Neural-network predictions for real and hypothetical materials (not first-principles results).

We ran ML-r²SCAN+rVV10 on Mg3Si2O5(OH)4 (space group P31m, no. 157) and found that its effective mass of electrons is 0.5 mₑ.

We ran ML-r²SCAN on the (100) surface of Y2C3 (space group I-43d) and found that its energy of hydrogen adsorption with the regularized-restored SCAN (r²SCAN) functional is -1.0 eV.

We ran ML-r²SCAN on scandium hafnium titanium nitride (ScHf2TiN4) (space group Cmmm, no. 65) and found that its compression modulus is 264 GPa.

When an AlSb0.125P0.875/Ga0.3125In0.6875P heterostructure, strained to GaAs (001) is calculated with ML-HSE06 + spin-orbit coupling (remark: this method failed a lab check), the conduction-band edge of the second layer above that of the first layer is 0.2 eV.

When Ca3LaY2Au3Se9 (space group P2_1/m, no. 11) is calculated with ML-r²SCAN+rVV10, the mh* is 0.6 mₑ.

When Pd migration by the vacancy mechanism in Pd (space group Fm-3m) (path: the easiest) is calculated with ML-r²SCAN on a learned potential's paths, the activation energy for migration is 1.0 eV.

When Y2ZnNi3Ge4 (space group P-4m2) is calculated with ML-r²SCAN, the compression modulus is 123 GPa.

We ran ML-r²SCAN on a dilute Mg solute in Hf (space group P6_3/mmc, no. 194) and found that its solution energy relative to the elemental solute is 0.4 eV.